ML estimates for real and hypothetical materials.

Crystal & Symmetry & Case & Method & Remark & Result \\
\hline
rhombohedral CaEu$_2$Cu$_2$ & R$\bar{3}$ & - & ML-BEEF-vdW & - & energy of formation -0.1 eV/atom \\
hexagonal tungsten disulfide (0001) deposited on orthorhombic barium magnesium fluoride (010) & - & - & ML-r2SCAN+rVV10 with HSE06 band edges & - & valence offset (film less substrate) 4.7 eV \\
trigonal Sc$_5$O$_{36}$N$_5$ & P3m1 & - & ML-r²SCAN & - & shear modulus 9 GPa \\
orthorhombic FrLi$_2$Bi & Pmmn & - & ML-HSE06 & - & estimated band gap 0.7 eV \\
monoclinic La$_5$TaN$_6$ & C2/m & - & ML-r²SCAN & - & plasma frequency 3.7 eV \\
C4H6N2O6 & P-1 & - & ML-HSE06 & - & estimated band gap 4.7 eV \\
Ti$_{19.6}$Pb$_{5.5}$Nb$_{4.8}$Si$_{4.5}$O$_{65.6}$ glass & - & - & ML-r2SCAN+rVV10 & a learned potential made the glass & Young's modulus 81 GPa \\
In$_{0.125}$Al$_{0.3125}$Ga$_{0.5625}$As/GaAs$_{0.125}$P$_{0.0625}$Sb$_{0.8125}$ heterojunction, strained to Hg$_{0.25}$Zn$_{0.75}$Se (001) & - & - & ML-HSE06 + SOC & this method failed a lab check & hole barrier from the first layer into the second -0.9 eV \\
amorphous Al75Ta16Sr9 oxide & - & - & ML-r2SCAN+rVV10 & a learned potential made the glass & formation energy -3.2 eV/atom \\
Ba3Sc5Zn5Au2 & Imm2 & (010) surface & ML-r²SCAN & - & surface energy 0.7 J/m2 \\
tetragonal Ru$_2$GaB$_2$ & I4/mmm & - & ML-r²SCAN & - & shear modulus 120 GPa \\
InGaAs (In fraction 0.125)/GaAsSb (Sb fraction 0.25) heterojunction, strained to In$_{0.125}$Al$_{0.875}$As (001) & - & - & ML-HSE06 + SOC & this method failed a lab check & hole barrier from the first layer into the second -0.3 eV \\